Surrogate-model predictions

3C-SiC, interstitial Co next to interstitial Li by ML-predicted HSE06 (remark: shallow levels aren't counted) => +3/+2 transition level relative to the CBM (downward) 2.06 eV
monoclinic ZrO2 in P21/c, extra, interstitial oxygen atom beside fluorine in place of one oxygen atom by ML-predicted HSE06 => binding energy (positive if they attract) (F_O(+1) + O_i(-2) → F_O–O_i(-1)) 1.12 eV
C in Fd-3m, Mn interstitial with an extra Ni atom between lattice sites as its nearest neighbour by surrogate HSE06 (remark: shallow levels aren't counted) => +3/+2 ionization level above the VBM 0.19 eV
rutile SnO2, As on O's site next to Ca on Sn's site by ML-estimated HSE06 => E_B (neutral) 3.44 eV
wurtzite GaN in P63mc, S at a N site paired with the N vacancy by ML-predicted HSE06 => binding energy (positive if they attract) (S_N(+1) + v_N(0) → S_N–v_N(+1)) 0.42 eV
α-quartz SiO2 in P3221, N on the O site beside Be on the Si site by ML-predicted HSE06 (remark: shallow levels aren't counted) => -2/-3 ionization level above the VBM 6 eV
bulk 2H-MoS2, vacancy of S next to interstitial Ni by estimated HSE06 (remark: shallow levels aren't counted) => +1/0 ionization level above the VBM 0.21 eV
InP in F-43m, Mo(i) carrying total charge +1, zinc-blende by estimated r2SCAN => migration barrier 1.08 eV
HfO2 in Pca21, nearest-neighbor pair of a Sn_Hf substitution and a La_Hf substitution by surrogate HSE06 (remark: shallow levels aren't counted) => -1/-3 thermodynamic level (from VBM) 4.78 eV
bixbyite Sc2O3, Li-on-Sc substitution and a vacancy left by a missing Sc atom on neighbouring sites by ML-predicted HSE06 => charge-conserving binding energy for Li_Sc(-2) + v_Sc(-1) → Li_Sc–v_Sc(-3) 0.4 eV
quartz-type GeO2, 1NN complex of the Sc-on-Ge substitution with Cr at an interstitial site by ML-estimated HSE06 (remark: shallow levels aren't counted) => transition level above valence band (+2/+1) 0.39 eV
zinc-blende SiGe, nearest-neighbor pair of a V_Si vacancy and substitutional Sn on the Si sublattice, an ordered alloy by ML-predicted HSE06 (remark: shallow levels aren't counted) => 0/-1 thermodynamic level (from VBM) 0.43 eV